Estimates, from a fitted model

Columns: ML-estimated transverse sound velocity [m/s]; ML-estimated room-temperature thermal conductivity [W/(m K)]; ML-estimated bulk modulus [GPa]; ML-estimated Vickers hardness H_V [HV]; ML-estimated formation enthalpy [eV atom⁻¹]
LiPY = 3700 14.7 70 477 -1.26
COV$_{2}$ [No. 194] = 4700 20.1 239 1217 -1.33
Br$_{3}$Mn$_{7}$ = 2000 2.29 39.3 238 -0.49
Y$_{1.96}$Er$_{0.04}$C$_{3}$ = 3900 5.01 132 1046 -0.41
AgGa$_{5}$Se$_{8}$ = 2000 1.64 43.0 288 -0.68
CePtSb = 2000 1.80 96 403 -1.22
CaV$_{2}$ = 2500 15.9 74 280 0.13
Cd$_{2}$Eu$_{4}$P$_{10}$Zn$_{9}$ = 2700 2.56 65 469 -0.76
AlGe$_{2}$NaO$_{6}$ = 3900 5.4 115 1102 -2.42
Bi$_{2}$ZnZr$_{4}$ = 2500 7.6 102 498 -0.58
Mg$_{2}$Ge$_{0.49}$Sn$_{0.5}$P$_{0.005}$Sb$_{0.005}$ = 3300 3.56 48.0 402 -0.32
Bi$_{2}$Ni$_{3}$ = 1700 12.7 90 317 -0.02
PbBi0.85P0.15 = 1100 9.3 41.7 73 -0.08
C$_{3}$Hf$_{2}$Zr$_{2}$ = 3700 29.4 190 1286 -1.04
Ag$_{7}$Ba$_{6}$Cd$_{3}$Ga$_{3}$S$_{17}$ = 2100 0.56 51 220 -1.19
MgBeGe2P4 = 3800 20.1 79 951 -0.33
AlFe$_{2}$Hg = 2100 10.6 110 367 -0.04
K$_{8}$Zn$_{15.31}$Cu$_{2.69}$Sb$_{28}$ = 1900 1.91 38.9 216 -0.27
Ge$_{2}$V = 3700 10.2 135 722 -0.17
Dy$_{8}$GaO$_{4}$ = 2500 2.07 103 617 -2.09
Mo$_{0.99}$Nb$_{0.01}$S$_{2}$ [No. 194] = 2800 78 53 578 -1.00
Sm2W2O9 [P21/c] = 2600 2.28 133 633 -2.97
Er$_{2}$Zr$_{0.4}$Ru$_{1.6}$O$_{7}$ = 3200 2.37 192 1346 -2.74
Mn$_{1.071}$Ag$_{0.02}$Zn$_{0.009}$Se$_{0.15}$Te$_{0.85}$ = 1800 1.63 38.1 159 -0.55